formula; space group; system; method; remark; result
CuSrTe2; R-3m; -; ML-HSE06; -; average volume per atom 31.8 Å³/atom
Mg3Al2Se6; R3; at 300 K; ML-r2SCAN; -; median relaxation time of heat-carrying phonons 34.9 ps
Sr2Si3Zn; R-3m; -; ML-r2SCAN; -; elastic modulus c13 30 GPa
Ta₂MoIr; Fm-3m; -; ML-r2SCAN; -; current spin polarisation P 16 %
LiAl8O13; C2; -; ML-r2SCAN; -; average volume per atom 8.93 Å³/atom
Co₈GeP₂; P-31m; -; ML-r2SCAN; -; reflectance at a wavelength of 650 nm 57.1 %
Sc4Th3O12; P-1; -; ML-r2SCAN + SOC; -; spin-splitting energy ΔE (CB) 0.0 meV
RbC₂O₂Se₅; P-1; -; ML-r2SCAN; -; predicted slope of Eg versus the natural logarithm of volume 1.41 eV
ZnFe₁₁Co₂Ir₃; R-3m; -; ML-r2SCAN; -; E(lowest non-FM order) − E(FM) 82 meV per magnetic atom
Tl₂Pb₂S₃; R-3m; -; ML-r2SCAN+rVV10; -; volumetric mass density 7.92 g/cm^3
K₂SrMn(NO₂)₆; Fm-3; -; ML-r2SCAN+U; -; predicted change in the smallest direct energy gap per unit volumetric strain 4.42 eV
La2Y4As3Se2S; P1; -; ML-r2SCAN; -; bulk modulus 79 GPa
YSb2; P21/c; -; ML-r2SCAN; -; bulk-to-shear modulus ratio 1.67
Mg₂Ni₃Rh; R-3m; -; ML-r2SCAN; -; average elastic wave velocity vm 3.58 km s⁻¹
ScPS₃; Pnma; -; ML-r2SCAN+rVV10; -; zero-point vibrational energy 45.6 meV atom⁻¹
Ti₂Zn₄Ni; Pm-3m; -; ML-r2SCAN; -; bulk modulus 126 GPa
amorphous calcium-titanium-aluminum-iron alloy (60 at.% Ca, 30 at.% Ti, 7 at.% Al and 3 at.% Fe); -; -; ML-r2SCAN; a learned potential made the glass; average distance between bonded atoms 3.507 Å
Mg₃CdTe₄; P-4m2; Co substituting for Mg (Co_Mg), at the chemical potential limit most favorable to the defect; ML-r2SCAN+rVV10 with HSE06 band edges; further charges may be stable; defect formation energy at the valence band maximum (q = -1) 2.58 eV
Hg3HfF6; P-31m; -; ML-r2SCAN+rVV10; -; formation enthalpy with spin-orbit coupling -2.57 eV per atom
ThFe₂SiSn; Pmmm; -; ML-r2SCAN; -; elastic modulus c11 172 GPa
GeBaSe2; Pmc21; -; ML-optB86b-vdW; -; net spin moment 0.000 μB/atom
Li₄Al₃Te₆Br; R3; -; ML-HSE06; -; predicted minimum direct band gap 3.41 eV
Hf5WC6; C2/m; -; ML-r2SCAN; -; CIELAB lightness L* 67.9
K₂LiScI₆; P-3m1; -; ML-r2SCAN+rVV10 and r2SCAN; -; IR intensity of the most intense mode 786 km/mol
HfTiSi; P4/nmm; -; ML-r2SCAN; -; longitudinal wave velocity 5.53 km s⁻¹
Ba₂SrCu₃; P4/mmm; -; ML-r2SCAN; -; reflectance at a wavelength of 650 nm 33.4 %
CuCo2(SbO4)2; P-1; at 300 K; ML-r2SCAN+U; -; percentage contribution of four-phonon processes to the scattering of heat-carrying phonons 6.2
La₂In₂AsPSe₈; P-42₁m; -; ML-r2SCAN+rVV10; -; universal anisotropy 0.57
Rb₂Al₃Se₆; C2/c; -; ML-r2SCAN+rVV10; -; predicted minimum direct band gap 2.29 eV
CaLa5Nd4; P4/mmm; -; ML-r2SCAN; -; elastic modulus c44 22.1 GPa
SnCl₂; P6₃/m; -; ML-r2SCAN+rVV10; -; elastic modulus c44 12.0 GPa
Sc₂CdGa₂Se₅S₂; I4₁md; temp. 300 K; ML-r2SCAN; -; cutoff frequency for 50% of the phonon heat transport 29.0 cm^-1